Machine-learning estimates, not calculations

surrogate r²SCAN+rVV10 predicts that P63/mmc Co(0001) on Pna21 ZnSiN2(100) (remark: this method failed a lab check: work of separation) has a work of separation of 2.51 J/m².
surrogate r²SCAN+rVV10 predicts that Ti(0001) on LaGaO3(010) (orthorhombic perovskite structure) (remark: this method failed a lab check: a work of adhesion's change between two substrates) has a work of separation of 4.89 J/m².
surrogate r²SCAN+rVV10 gives P63/mmc SrCuAs(0001) on P63/mmc Li3P(10-10) a work of separation of 1.15 J/m².
surrogate r²SCAN+rVV10 gives BeTe(110) on a SiS<sub>2</sub>(010) substrate a work of separation of 0.16 J/m².
surrogate r²SCAN+rVV10 predicts that MgPd(111) on a Rb<sub>2</sub>SnCl<sub>6</sub>(111) substrate (remark: this method failed a lab check: work of separation) has a work of separation of 1.26 J/m².
surrogate r²SCAN+rVV10 predicts that HfB<sub>12</sub>(100) on a NbC(100) substrate has a work of separation of 3.18 J/m².
surrogate r²SCAN+rVV10 gives Fd-3m Fe3O4(100) on Fm-3m Co2MnSn(100) a work of separation of 3.09 J/m².
surrogate r²SCAN+rVV10 gives Fm-3m Ir2P(111) on Pm-3n Nb3Sn(111) a work of separation of 4.65 J/m².
surrogate r²SCAN+rVV10 predicts that Fm-3m Ag(111) on I-42m Ag2BaGeS4(110) (remark: this method failed a lab check: work of separation) has a work of separation of 1.04 J/m².
surrogate r²SCAN+rVV10 gives Nb<sub>2</sub>GaC(0001) on a Ru<sub>5</sub>Si<sub>3</sub>(110) substrate a work of separation of 5.34 J/m².
surrogate r²SCAN+rVV10 predicts that YCo<sub>5</sub>(11-21) on a Ti<sub>3</sub>AlC<sub>2</sub>(0001) substrate has a work of separation of 4.38 J/m².
surrogate r²SCAN+rVV10 predicts that Cu<sub>3</sub>Al(001) on a Ca(110) substrate has a work of separation of 1.94 J/m².
surrogate r²SCAN+rVV10 predicts that AuSn(10-10) on a SrPd<sub>5</sub>(11-21) substrate has a work of separation of 2.44 J/m².
surrogate r²SCAN+rVV10 predicts that In(101) on a Cu<sub>3</sub>Ge(100) substrate has a work of separation of 1.54 J/m².
surrogate r²SCAN+rVV10 gives Fd-3m HfMo2(100) on Fm-3m RbCl(100) (remark: this method failed a lab check: work of separation) a work of separation of 0.66 J/m².
surrogate r²SCAN+rVV10 gives Pt<sub>3</sub>Ge(101) on a Ni(111) substrate a work of separation of 3.73 J/m².